Machine-learning estimates, not calculations

hexagonal HfB2 (10-11)/orthorhombic AuSn4 (001) interface by surrogate r2SCAN+rVV10 → W_sep 1.72 J/m^2
P63/mmc CrSb(0001) on Fm-3m Ac(111) by surrogate r2SCAN+rVV10 → W_sep 2.16 J/m^2
rhombohedral Ti8C5 (01-12)/cubic perovskite RbGeI3 (100) interface by surrogate r2SCAN+rVV10 (remark: this method failed a lab check: work of separation) → W_sep 1.17 J/m^2
hexagonal Mg (0001)/orthorhombic perovskite NdScO3 (100) interface by surrogate r2SCAN+rVV10 (remark: this method failed a lab check: work of separation) → W_sep 1.04 J/m^2
rhombohedral Sb2Te3 (0001)/rhombohedral B (10-11) interface by surrogate r2SCAN+rVV10 → W_sep 1.63 J/m^2
oP10-CrB4 (100)/hexagonal LaSeF (10-12) interface by surrogate r2SCAN+rVV10 (remark: this method failed a lab check: work of separation) → W_sep 2.46 J/m^2
monoclinic Ti8Se3 (001)/cubic HfRu (110) interface by surrogate r2SCAN+rVV10 → W_sep 3.28 J/m^2
P63/mmc Ru(10-11) on P-3m1 Tm2O2S(0001) by surrogate r2SCAN+rVV10 (remark: this method failed a lab check: work of separation) → W_sep 2.01 J/m^2